# Surrogate-model predictions for real and hypothetical materials

When Ca2Pd2Ga3 (C2/m) is calculated with ML-r²SCAN, the bulk modulus is 74 GPa.
When LaZnHf2Ti3NbO16 (P-1) is calculated with ML-r2SCAN+rVV10, the bulk modulus is 151 GPa.
We ran ML-r2SCAN+rVV10 on AlN4Zr5 (#12) and found that its bulk modulus is 198 GPa.
We ran ML-r²SCAN on Br6Cu2Tl3 (#139) and found that its bulk modulus is 24.2 GPa.
We ran ML-r²SCAN on Ag10Ca3Ga16Sn2 (#99) and found that its bulk modulus is 70 GPa.
When AgAuBGaS4 (#17) is calculated with ML-r2SCAN+rVV10, the bulk modulus is 74 GPa.
We ran ML-r²SCAN on Ca2CuN2Ni (#47) and found that its bulk modulus is 110 GPa.
When CsMgSc7Se8Zr (#164) is calculated with ML-PBEsol, the bulk modulus is 66 GPa.